Estimates, from a fitted model

# ML-estimated band gap E_g [eV]; ML-estimated Debye temperature [K]; ML-estimated melting point T_m [K]
K4Eu2CuCl12 | 2.28 181 820
mercury magnesium sulfide (Hg0.92Mg0.08S) | 1.32 155 990
Y3Sc1.9Ga0.1Al3O12 | 5.92 657 2200
Ba2Co2O2S2Zn | 1.27 283 1600
Br4Ca3I2 | 6.09 155 1000
barium aluminum molybdenum oxide (Ba4Al2Mo2O11) | 1.18 491 2000
strontium manganese oxide (SrMn4O15) | 1.65 262 610
sodium indium bismuth telluride (Na3In5Bi6Te18) | 0.52 153 840
lanthanum zinc mercury selenide (La2Zn3HgSe7) | 1.80 212 1300
Ti0.99P0.01O2 | 3.20 755 2100
platinum difluoride | 2.64 224 1000
CsH2.99Na0.01SO5 | 7.08 221 570
GeO12P4Se4 | 3.85 332 760
Sn2SbS1.85Se0.15I3 | 1.60 146 670
Ba3K2O14P4 (P212121) | 6.57 327 1400
In2SiGeSe6 | 1.77 194 1000
Rb4(ZrSe5)3 | 1.82 178 1100
CsZr0.79W1.21O6 | 3.68 306 1700
Cd1.2Hg2.8P2Cl3 | 2.14 160 710
ZnSc2Te3.07Se0.93 | 0.72 215 1500
CuIn5Se0.04S7.96 | 1.34 261 1300
Sr3As2 | 1.17 228 1800
ZnCuSe2O8 | 3.04 347 950
cesium magnesium bromide (P63/mmc) | 6.46 133 820